Machine-learning estimates for real and hypothetical materials (not simulated directly).

formula; theory; remark; result
Hf0.6Zr0.4O2/GaN interface; ML-r2SCAN with hybrid band edges; "a learned potential made the glass; this method failed a lab check"; CBO (Hf0.6Zr0.4O2 − GaN) 1.61 eV
amorphous Tb0.8Si0.2O1.6 on 4H-SiC; ML-r2SCAN with hybrid band edges; "a learned potential made the glass; this method failed a lab check; 4f levels left out"; CBO (Tb0.8Si0.2O1.6 − 4H-SiC) 0.65 eV
amorphous Mg0.8Ga0.2O1.1 on GaN; ML-r2SCAN with hybrid band edges; "a learned potential made the glass; this method failed a lab check"; CBO (Mg0.8Ga0.2O1.1 − GaN) 0.73 eV
Si0.9Yb0.1O1.95/GaN interface; ML-r2SCAN with hybrid band edges; "a learned potential made the glass; this method failed a lab check"; CBO (Si0.9Yb0.1O1.95 − GaN) 3.75 eV